Estimates, from a fitted model

Columns: ML-estimated band gap energy [eV]; ML-estimated dielectric constant; ML-estimated volume per atom [Å³ per atom]
Ho2O2(SiP2), 1.82 15.2 17.12
Bi1.5B0.5S2O, 1.31 75 20.2
BiCuOS0.75Se0.25, 0.98 95 16.60
P-3m1 Zn2YbS2, 1.36 13.6 20.1
Rb3NaPb4, 0.40 16.4 40.6
NaSiB6, 2.22 10.3 10.15
GeSe0.96O0.04, 1.20 21.9 23.0
PtSeO3, 2.63 6.9 14.75